ML estimates for possibly hypothetical materials (not first-principles results).

According to ML-DFT-HSE06, Ba2AgTeO6 in Fm-3m, No. 225 has an estimated bandgap of 0.03 eV.
At the ML-DFT-HSE06 level, Ca3Mn15P8O44 in C2/m, No. 12 shows an estimated bandgap of 1.19 eV.
According to ML-DFT-HSE06, Hg3SbO3 in Pm has an estimated bandgap of 0.00 eV.
At the ML-DFT-HSE06 level, BaSc2MgO5 in Pnma, No. 62 shows an estimated bandgap of 4.97 eV.
According to ML-DFT-HSE06, BiAsO3 in Pnma, No. 62 has an estimated bandgap of 3.49 eV.
At the ML-GW (G0W0@r2SCAN) level, Sr2Nb2O7 in P-1 shows an estimated bandgap of 6.58 eV.
At the ML-DFT-HSE06 level, HgCdS2 in Pmc21 shows an estimated bandgap of 1.30 eV.
According to ML-DFT-HSE06, K3Ac2Sc3Ag4S10 in P21/c has an estimated bandgap of 1.80 eV.
According to ML-DFT-HSE06, Rb3NaIrO4 in P23, No. 195 has an estimated bandgap of 2.80 eV.
At the ML-DFT-HSE06 level, CdZn3S4 in P21, No. 4 shows an estimated bandgap of 3.02 eV.
According to ML-DFT-HSE06, Ti2ZnC in P63/mmc has an estimated bandgap of 0.00 eV.
According to ML-DFT-HSE06, MgGe2B2O8 in P-1 has an estimated bandgap of 5.58 eV.